Estimates, from a fitted model

# ML-estimated mean atomic volume [Å^3]; ML-estimated thermal conductivity [W/(m K)]
LaCu2Bi = 21.6 14.1
Dy2S2SiO13 = 13.61 1.67
Ba5Fe2In2RuClO13 = 15.51 2.49
Ce3SmI3 (P21/m) = 36.1 1.33
KNaAlBAs2O9 = 12.50 2.47
Pr5Ta3Si2O19 = 13.13 1.56
GdPH5NO7 = 10.09 1.31
BaSr2ZnSi2O8 = 13.56 1.71
PrGa3(BO3)4 = 9.78 4.14
Ge2Br0.4I0.6Cl3 = 27.9 0.74
In0.91Ga0.09N (P63mc) = 15.05 33.1
Zn2NaReS6 (Fm-3m) = 21.5 1.66
KYb0.08Er0.92Sb4O12 = 13.55 4.56
Al6Mn2Sc3 = 16.84 11.7
HgNd2S4 = 24.9 1.21
TaCuO3F (P-1) = 12.31 2.82
RbB3H2O5F2 = 11.71 1.69
Hg1.9Zn0.1GeSe4 = 25.9 0.70
BaSi2S6Pb = 24.0 0.70
Zn2WMoO7 = 11.26 2.45
KH4Pd4N2ClO3 = 13.58 2.91
K4Sr2N5O10 = 17.01 1.46
DyCdBe = 20.0 17.7
Sr10H4O2F5 = 20.8 8.4
TiSe4 (C2/m) = 24.0 1.62
In4Ga2Sb2H16S7N2 = 16.56 1.25
K3ZnBi5O10 = 17.98 0.98
Ca0.6Mg0.4 = 34.2 55
Li9SiTeC3OF5 (P21/c) = 12.07 1.86
CsMnAg4O2F3 = 16.55 0.68
Cs2NaPO4 = 18.10 0.80
Mn2Se2O13 = 14.16 3.32